Crystal, Symmetry, Case, Method, E_m [eV]
triclinic C12H16F6N2O4V2, "P-1, #2", "vacancy-mediated F self-diffusion, ion charge: -1, path: the easiest", ML-r2SCAN+rVV10 on a learned potential's paths, 0.9
Ba7SrZr8O24, I4mm, "Ba migration by the vacancy mechanism, charge: 2, path: the easiest", ML-r2SCAN on a learned potential's paths, 3.9
hexagonal Ga4SiC4, "P63mc, #186", "vacancy-mediated Ga self-diffusion, ion charge: 3, path: the easiest", ML-HSE06 on a learned potential's paths, 1.3
cubic Ca5Co2Ge8, "Ia-3, #206", "migration of the Ge interstitial, path: the easiest", ML-r2SCAN on a learned potential's paths, 0.5
VWPd6, P-6m2, "W migration by the vacancy mechanism, path: the easiest", ML-r2SCAN on a learned potential's paths, 2.0
rhombohedral Y2IrO5, "R-3m, #166", "vacancy-mediated Ir self-diffusion, path: the easiest", ML-r2SCAN on a learned potential's paths, 2.2
Rb3SiPo3, C2/m, "Rb migration by the vacancy mechanism, path: the easiest", ML-HSE06 on a learned potential's paths, 0.4
orthorhombic Mg2HgS3, "Fdd2, #43", "migration of the Mg interstitial, ion charge: 2, path: the easiest", ML-r2SCAN on a learned potential's paths, 0.8